According to ML-DFT-r2SCAN, tetragonal SrAuAl₆ (P4/mmm) has a highest plasma frequency of 4.74 eV. At the ML-DFT-r2SCAN level, tetragonal Ta₂VBa (P4/mmm) shows a highest plasma frequency of 4.12 eV. According to ML-DFT-r2SCAN, WCrB (Pnma) has a highest plasma frequency of 4.86 eV. According to ML-DFT-r2SCAN, Tm2Ni3N6 (Cmmm) has a highest plasma frequency of 3.18 eV. At the ML-DFT-r2SCAN level, tetragonal Sc₃MgY₄ (I4/mmm) shows a highest plasma frequency of 2.07 eV. At the ML-DFT-r2SCAN level, orthorhombic LaYAuNi₃ (Fmmm) shows a highest plasma frequency of 3.25 eV. At the ML-DFT-r2SCAN level, YAg4Rh2 (I4/mmm) shows a highest plasma frequency of 4.49 eV. According to ML-DFT-r2SCAN, NbMn8Zn3 (P3m1) has a highest plasma frequency of 1.49 eV. According to ML-DFT-r2SCAN, tetragonal Y₅Ir₄Ta (P4/mmm) has a highest plasma frequency of 4.09 eV. At the ML-r²SCAN+U level, orthorhombic Ba₅Zr₄TaO₁₅ (Cmmm) shows a highest plasma frequency of 1.91 eV. According to ML-DFT-r2SCAN, monoclinic AgSbO(AsO₄) (C2/c) has a highest plasma frequency of 2.63 eV. According to ML-DFT-r2SCAN, tetragonal ScTa₇Cr₄B₆ (P-4m2) has a highest plasma frequency of 2.77 eV. At the ML-DFT-r2SCAN level, Mg3Nb4Zn2Co4Ni2 (R-3m) shows a highest plasma frequency of 1.98 eV. According to ML-DFT-r2SCAN, trigonal Sr₂AuMn₆ (P-3m1) has a highest plasma frequency of 2.31 eV. At the ML-DFT-r2SCAN level, orthorhombic Zr₆Zn₅Al (Immm) shows a highest plasma frequency of 2.97 eV. At the ML-DFT-r2SCAN level, Hf2Y3Ge4 (Cm) shows a highest plasma frequency of 2.40 eV. At the ML-DFT-r2SCAN level, orthorhombic Y₅Sn₁₁ (Immm) shows a highest plasma frequency of 4.97 eV. At the ML-DFT-r2SCAN level, hexagonal La₂Si₆Ga₃ (P-62m) shows a highest plasma frequency of 4.02 eV. At the ML-DFT-r2SCAN level, monoclinic Cu₅Ag₂Ge (C2/m) shows a highest plasma frequency of 6.84 eV. At the ML-r²SCAN+rVV10 level, trigonal Y₃Bi₂Se (P-3m1) shows a highest plasma frequency of 3.53 eV. According to ML-DFT-r2SCAN, monoclinic PdCuZn₄ (C2/m) has a highest plasma frequency of 8.55 eV. At the ML-DFT-r2SCAN level, Ba3Al2Si3 (Cmcm) shows a highest plasma frequency of 2.27 eV. At the ML-DFT-r2SCAN level, rhombohedral La₂NiAl (R3m) shows a highest plasma frequency of 3.15 eV. At the ML-DFT-r2SCAN level, LaRuIrSn2 (Pnnm) shows a highest plasma frequency of 4.09 eV.